Machine-learning estimates, not calculations

## wurtzite AlN, Re at an Al site next to Si in place of one N atom
ML-estimated HSE06 results
binding energy for E_F pinned at mid-gap: 2.09 eV

## monoclinic HfO2, single Na interstitial immediately neighbouring Nb occupying one Hf site
ML-predicted HSE06 results
remark: shallow levels aren't counted
+2/+1 ionization level above the VBM: 3.49 eV

## sapphire (Al2O3), Sn substituting for Al next to one C atom in place of a host O atom
ML-HSE06 results
binding energy (positive if they attract) (C_O(+6) + Sn_Al(+1) → C_O–Sn_Al(+7)): -3.04 eV

## SnO in P4/nmm, migration of interstitial hafnium, tetragonal, charge +2
ML-r2SCAN results
migration barrier: 1.23 eV

## hexagonal La2O3 in P-3m1, nearest-neighbour pair of one Mn atom in an interstitial position and Zn at a site normally held by La
estimated HSE06 results
energy gain upon Zn_La(-1) + Mn_i(0) → Zn_La–Mn_i(-1): 0.85 eV

## 2H-WSe2, Li_i defect adjacent to the Re-on-W substitution
ML-HSE06 results
binding energy when E_F lies at the valence band's top: -0.53 eV

## C in Fd-3m, aluminum in place of one carbon atom next to a Zn_C substitution
ML-HSE06 results
remark: shallow levels aren't counted
+2/+1 thermodynamic level (from VBM): 0.25 eV

## diamond-cubic Ge in Fd-3m, nearest-neighbour pair of Ti substituting for Ge and the S-on-Ge substitution
ML-predicted HSE06 results
remark: shallow levels aren't counted
+1/0 charge-state transition energy above the VBM: 0.28 eV

## wurtzite GaN, Li on Ga's site next to Si on N's site
surrogate HSE06 results
remark: shallow levels aren't counted
+1/-1 ionization level above the VBM: 1.85 eV

## ZrO2, Mn_Zr + V_Zr complex in the -3 charge state, monoclinic
ML-r2SCAN results
migration barrier: 2.69 eV

## wurtzite ZnO, -2 state of the C interstitial
estimated HSE06 results
migration barrier: 1.63 eV

## SiC in P63mc, O_Si–V_Si pair [-1], 4H
estimated HSE06 results
rate-limiting migration barrier: 5.76 eV

## silicon, Ge on Si's site next to interstitial Ni
surrogate HSE06 results
pair binding energy for a Fermi level at the valence band's top: -0.07 eV

## zinc-blende InP, nearest-neighbour configuration of the Ga-on-In substitution and O substituting for P
ML-HSE06 results
binding energy (positive if they attract) (Ga_In(0) + O_P(0) + e⁻ → Ga_In–O_P(-1)): 0.17 eV

## ZrSiO4, interstitial Be atoms [+2], zircon-type
ML-predicted HSE06 results
rate-limiting migration barrier: 0.39 eV

## GeO2, Co interstitial, q = 0, rutile
estimated r2SCAN results
migration barrier: 0.34 eV

## bixbyite Sc2O3, Be on Sc's site next to a vacancy of Sc
estimated HSE06 results
remark: shallow levels aren't counted
location of ε(-2/-4) above the valence band edge: 2.28 eV

## zinc-blende SiGe, B_Ge-F_Ge pair, an ordered alloy
ML-estimated HSE06 results
remark: shallow levels aren't counted
transition level above valence band (+2/+1): 0.43 eV

## 2H-MoS2 in P63/mmc, Nb on Mo's site next to a vacancy of Mo
surrogate HSE06 results
remark: shallow levels aren't counted
ε(-2/-3) referenced to the valence band edge: 1.21 eV

## periclase (MgO), S on O's site next to interstitial Cr
surrogate HSE06 results
pair binding energy (S_O(0) + Cr_i(0) → S_O–Cr_i(0)): 0.42 eV

## zinc-blende GaP in F-43m, nearest-neighbour pair of Ca at a site normally held by Ga and N at an interstitial site
estimated HSE06 results
remark: shallow levels aren't counted
0/-1 transition level relative to the CBM (downward): 1.29 eV

## β-Ga2O3, Cl_O substitution beside C substituting for Ga
ML-HSE06 results
binding energy of the pair in charge state +2: 0.4 eV

## wurtzite BeO, S_O-S_O complex
ML-predicted HSE06 results
E_B (neutral): 0.11 eV

## hafnon, HfSiO4, complex of a single Fe interstitial and the Ti-on-Hf substitution at nearest-neighbour separation
ML-estimated HSE06 results
remark: shallow levels aren't counted
transition level below conduction band (-1/-2): 1.13 eV

## zinc-blende ZnTe, Be(i)^0
surrogate HSE06 results
migration barrier: 0.67 eV

## β-Si3N4, interstitial Mn next to interstitial Na
surrogate HSE06 results
pair binding energy for a Fermi level at mid-gap: 0.21 eV

## cubic BN, one C atom in an interstitial position paired with one Fe atom in place of a host B atom at nearest-neighbour distance
estimated HSE06 results
E_B (neutral): 1.66 eV

## fluorite CaF2, S on the F site paired with an extra, interstitial H atom
ML-HSE06 results
remark: shallow levels aren't counted
transition level above valence band (0/-2): 7.51 eV

## bixbyite Y2O3, substitutional Ca on the Y site with a single Ga atom replacing Y as its nearest neighbour
estimated HSE06 results
binding energy (positive if they attract) (Ca_Y(-1) + Ga_Y(+1) → Ca_Y–Ga_Y(0)): 0.52 eV

## AlAs in F-43m, interstitial niobium diffusion, zinc-blende, charge +3
surrogate r2SCAN results
energy barrier for diffusion (excluding formation): 1.72 eV

## bixbyite In2O3, single Ti atom replacing In with the P-on-In substitution as its nearest neighbour
surrogate HSE06 results
binding energy for P_In(0) + Ti_In(+1) → P_In–Ti_In(+1): 0.37 eV